Learned estimates of DFT results for materials that may not exist:

Crystal & Space group & System & Theory & Remark & Ionization energy [eV] \\
\hline
CdNiSc6Sr6Te18Y(010) surface & No. 2 & - & ML-r²SCAN & - & 4.5 \\
Ba10HgS8Te3(012) surface & No. 2 & - & ML-r²SCAN & - & 4.4 \\
In7P5Te3(11-23) surface & No. 160 & - & ML-r2SCAN+rVV10 & - & 5.3 \\
LaIn11N12 & Cmc21 & (112) surface & ML-r2SCAN+rVV10 & - & 4.8 \\
AlCa2FeO6(012) surface & No. 14 & - & ML-r2SCAN+U & - & 6.3 \\
Au3S4Ta(331) surface & No. 215 & - & ML-r²SCAN & - & 5.2 \\
KLi5Nb6O12(01-12) surface & No. 166 & - & ML-r²SCAN & - & 2.6 \\
BaAgAsS3 & P42/mmc & (210) surface & ML-r²SCAN & - & 4.9 \\
TmAgO2 & R-3m & (10-17) surface & ML-r²SCAN & 4f levels left out & 4.9 \\
AuI (gold(I) iodide) & No. 138 & (001) surface & ML-r²SCAN & - & 5.2 \\
SrTl2Te4 & I422 & (112) surface & ML-r2SCAN+rVV10 & - & 5.1 \\
F11Ra2RuY(101) surface & No. 62 & - & ML-r2SCAN+rVV10 & - & 5.7 \\
Al2Te3 (aluminum telluride) & No. 167 & (01-15) surface & ML-r2SCAN+rVV10 & - & 5.5 \\
Rb2WSe4 (rubidium tetraselenotungstate) & No. 62 & (001) surface & ML-r2SCAN+rVV10 & - & 4.8 \\
O6Sr2TiV(100) surface & No. 12 & - & ML-r2SCAN+U & - & 4.7 \\
NiMn2O4 (nickel manganite) & No. 141 & (001) surface & ML-r²SCAN & - & 4.9 \\
AsBBa3Te3(10-12) surface & No. 194 & - & ML-r²SCAN & - & 3.6 \\
Se4SiTl4(001) surface & No. 82 & - & ML-r²SCAN & - & 4.8 \\
CeK6Na3Se6(110) surface & No. 216 & - & ML-r2SCAN+rVV10 & - & 2.6 \\
ErRbSe18Y6Zn7(151) surface & No. 63 & - & ML-r2SCAN+rVV10 & 4f levels left out & 5.4 \\
Na16O48Pt7RuTe8(010) surface & No. 25 & - & ML-r²SCAN & - & 3.9 \\
Al2GeO4(100) surface & No. 227 & - & ML-r2SCAN+U & - & 5.6 \\
ordered Cs0.75K0.25Br(311) surface & No. 65 & - & ML-r2SCAN+rVV10 & - & 5.7 \\
BaO12P2Si3Te(100) surface & No. 198 & - & ML-r²SCAN & - & 6.5 \\